ML estimates (not first-principles results):

Calculations on Ba4N2HI [R-3m] with ML-DFT-r2SCAN yield a hole eff. mass of 2.15 mₑ.
With ML-r2SCAN+rVV10, we obtain for K2Bi2MoWO11 [P21] a hole eff. mass of 6.6 mₑ.
With ML-r2SCAN+rVV10, we obtain for AgPtBr3Cl [P1] a hole eff. mass of 2.73 mₑ.
Calculations on Ga4O3 [Pnnm] with ML-r2SCAN+rVV10 yield a hole eff. mass of 0.64 mₑ.
Calculations on La2ZnNiS5 [P4/ncc] with ML-r2SCAN+rVV10 yield a hole eff. mass of 1.93 mₑ.
Calculations on Cd3SiAs2S2 [P-4m2] with ML-DFT-r2SCAN yield a hole eff. mass of 0.47 mₑ.
With ML-r2SCAN+rVV10, averaged at 300 K, we obtain for Ag3TlF6 [R3] a mean hole effective mass mh* of 7.5 mₑ.
With ML-r2SCAN+rVV10, we obtain for NpAtBr6 [P6/mmm] a hole eff. mass of 3.4 mₑ.
Calculations on ScP3O9 [P1] with ML-DFT-r2SCAN yield a hole eff. mass of 9.8 mₑ.
With ML-r2SCAN+U, we obtain for NiInCrO4 [Imma] a hole eff. mass of 3.14 mₑ.
Calculations on NpHI2 [Cm] with ML-r2SCAN+rVV10 yield a hole eff. mass of 13.2 mₑ.
With ML-r2SCAN+rVV10, we obtain for MgBeTe2 [P3m1] a hole eff. mass of 0.70 mₑ.